| crystal | space group | case | theory | remark | result |
|---|---|---|---|---|---|
| Na$_{4}$HfO$_{4}$ | P-1 | - | ML-r2SCAN meta-GGA | - | effective mass of holes 13.2 m_e |
| Se$_{0.5}$Ge$_{0.34}$Sb$_{0.16}$ glass | - | - | ML-r2SCAN meta-GGA | a learned potential made the glass | ε$_{s}$ 21.5 |
| yttrium fluoride | Pmmn | (010)-oriented surface, from the bulk band edges | ML-r2SCAN meta-GGA | - | ionisation energy 9.49 eV |
| amorphous As15Ge10Se38Te37 | - | - | ML-r²SCAN+D3 | a learned potential made the glass | estimated band gap E$_{g}$ excluding band-tail states 1.27 eV |